Q: What does ML-r2SCAN give for BiPtSbO₆ [No. 149] (at T = 300 K)?
A: The median phonon group velocity (heat-carrying modes) is 2.26 km/s.

Task: estimate the ML-r²SCAN+rVV10 shifted to the HSE06 gap result for FrBrCl [No. 139].
Answer: direct absorption coefficient at 589 nm 0.0 per μm

Q: What does ML-r2SCAN give for Ce₃Mn₅ [No. 63]?
A: The resistivity–mean free path product (ρλ) is 28.6 ×10⁻¹⁶ Ω m².

Task: estimate the ML-r2SCAN result for Cu₃Ni₄ZrO₁₂ [No. 204].
Answer: magnetic ordering temperature in the mean-field approximation 692 K